Calculated results with some random noise added

formula; space group; system; functional; remark; result
4H-SiC; -; Sc on Si's site next to a vacancy of Si; approximate HSE06; "Sc_Si–v_Si(-2) can rearrange into a lower defect; Sc_Si–v_Si can rearrange into a lower defect; v_Si can rearrange into a lower defect"; energy lowering upon pairing, Sc_Si(-1) + v_Si(-1) → Sc_Si–v_Si(-2) -0.73 eV
HfZrO4; Pc; Mg on Hf's site next to Sr on Hf's site, an ordered alloy; approximate HSE06; the host may rearrange around Mg_Hf–Sr_Hf(-2); -2/-4 level, VBM-referenced 1.74 eV
monoclinic HfO2; P21/c; 1NN complex of the S-on-O substitution with substitutional Sr on the Hf site; approximate HSE06; -; complex binding energy for total charge -2 0.69 eV
beta-Si3N4; -; single C atom replacing N with B on the Si sublattice as its nearest neighbour; approximate HSE06; -; neutral binding energy 0.87 eV
diamond-cubic Ge; Fd-3m; F_i interstitial beside a vacancy on the Ge site; approximate HSE06; -; binding energy of the complex formed via v_Ge(-1) + F_i(+1) → v_Ge–F_i(0) 1.75 eV
h-BN; -; first-neighbour pair formed by substitutional C on the N site and an interstitial H atom; approximate HSE06; C_N–H_i(-2) is lower with its parts further apart; transition level for 0/-2 relative to the VBM 5.05 eV
bixbyite In2O3; Ia-3; Hf_In-Mo_In pair; approximate HSE06; Hf_In–Mo_In(+4) may not be converged; Fermi-level-dependent binding energy at mid-gap -0.95 eV
wurtzite AlN; P63mc; complex of calcium substituting for aluminum and a calcium atom occupying an aluminum site; approximate HSE06; -; transition level above valence band (-1/-2) 1.8 eV
hexagonal La2O3; P-3m1; zirconium replacing a lanthanum atom beside a Si_La substitution; approximate HSE06; the host may rearrange around Si_La–Zr_La(0); energy of the +2/0 transition below the conduction band bottom 1.05 eV
C; -; Fe_i with charge 0, diamond-cubic, unpaired electrons: 2; approximate HSE06; -; kinetic barrier to long-range diffusion (in all three dimensions) 0.59 eV
BeO; P63mc; F interstitial carrying total charge +1, wurtzite; approximate r2SCAN; At the highest saddle the closed shell isn't the lowest electronic state; kinetic barrier to long-range diffusion (in all three dimensions) 2.63 eV
wurtzite ZnO; -; 1NN complex of the Ag-on-Zn substitution with one Si atom in place of a host Zn atom; approximate HSE06; -; binding energy for all-neutral constituents 2.48 eV
InGaAs2; P-4m2; Pt migration by the interstitial mechanism, ordered zinc-blende, charge 0; approximate r2SCAN; -; migration enthalpy (in all three dimensions) 1.2 eV
diamond cubic Si; Fd-3m; interstitial oxygen beside a platinum atom occupying a silicon site; approximate HSE06; -; complex binding energy for total charge 0 0.32 eV
wurtzite GaN; P63mc; substitutional C on the Ga sublattice next to a vacant Ga site; approximate HSE06; -; ε(0/-1) referenced to the valence band edge 1.67 eV
theta-Al2O3; -; N on O's site; approximate HSE06; -; thermodynamic +2/+1 level above the valence band 0.63 eV